Properties predicted by machine learning for known or invented materials:

Crystal, Method, Interfacial energy [J/m^2]
film of Mo2N on ZnS (110), ML-r²SCAN, 1.31
film of Zr2Ag on ZnO (0001), ML-r²SCAN, -4.77
film of ZrNi on Si (001), ML-r²SCAN, -0.35
AuCu3 on SiGe(001), ML-r²SCAN, 0.77
film of ErPt2 on ZnO (10-10), ML-r²SCAN, -1.26
film of Ru on AlGaAs2 (001), ML-r²SCAN, 1.40
"film of Ca3Au on Si (001), with segregated Ca", ML-r²SCAN, -0.24
Hf5Sn3 on ZnS(110), ML-r²SCAN, -0.14
film of Ti3Pt5 on GaN (0001), ML-r²SCAN, 1.45
film of Lu5Si3 on H-terminated diamond (001), ML-r²SCAN, 1.71
film of Ti3Cu4 on GaN (000-1), ML-r²SCAN, -0.23
film of AuSn on ZnTe (001), ML-r²SCAN, 0.59